Estimates for ideal, clean interfaces

compound  method  remark  work of separation W_sep [J/m²]
Re(0001)/BiOCl(001)  ML-estimated r²SCAN+rVV10  this method failed a lab check: work of separation  0.47
Pt3Ge(101)/Be(10-11)  ML-estimated r²SCAN+rVV10  -  3.88
Co(0001)/Nb2C(01−12) stack  ML-estimated r²SCAN+rVV10  this method has passed no lab check, and failed one on pairs that react  3.6
Ni3P(110)/RuAl(110)  ML-estimated r²SCAN+rVV10  -  3.45
TiSe(10-10)/ZrB12(100)  ML-estimated r²SCAN+rVV10  -  1.79
Fm-3m Pt(111) on C2/c Y2SiO5(11-1)  ML-estimated r²SCAN+rVV10  this method failed a lab check: work of separation  1.25
V(110)/Mo(110)  ML-estimated r²SCAN+rVV10  -  5.63
V2C(110)/ZrS3(001)  ML-estimated r²SCAN+rVV10  this method failed a lab check: work of separation  4.32
Mo3Ge(100)/BaAg5(0001)  ML-estimated r²SCAN+rVV10  -  2.51
P-31m CaSb2O6(10-12) on Pmc21 AlGaN2(100) [wurtzite (11-20)]  ML-estimated r²SCAN+rVV10  -  2.31
FeAl6(111)/Cr2AlC(0001)  ML-estimated r²SCAN+rVV10  -  4.44
Fe(110)/GaAs(111)A  ML-estimated r²SCAN+rVV10  this method failed a lab check: work of separation  2.48
ScF3(110)/CsAu(110)  ML-estimated r²SCAN+rVV10  -  0.51
Fd-3m LaPt2(111) on P3221 SiO2(10-10)  ML-estimated r²SCAN+rVV10  this method failed a lab check: work of separation  3.37
Zr3AlN(001)/LaH2(111)  ML-estimated r²SCAN+rVV10  -  1.67
F-43m CdSe(110) on P4mm PbTiO3(210)  ML-estimated r²SCAN+rVV10  -  0.73
CuTe(001)/Mg2V2O7(010)  ML-estimated r²SCAN+rVV10  this method failed a lab check: work of separation  0.32
P-6m2 MoC(10-11) on P4/nmm ThOTe(001)  ML-estimated r²SCAN+rVV10  this method failed a lab check: work of separation  0.97
Be(0001)/Mg2Ge(110)  ML-estimated r²SCAN+rVV10  this method failed a lab check: work of separation  1.6
P3221 SiO2(10-10) on Pmc21 AlInN2(010) [wurtzite (10-10)]  ML-estimated r²SCAN+rVV10  -  3.2
Rh(001)/B2O3(01−11) stack  ML-estimated r²SCAN+rVV10  this method failed a lab check: a work of adhesion's change between two substrates  0.55
I4/mmm Pa(110) on P-421m BaSe3(100)  ML-estimated r²SCAN+rVV10  this method failed a lab check: work of separation  3.82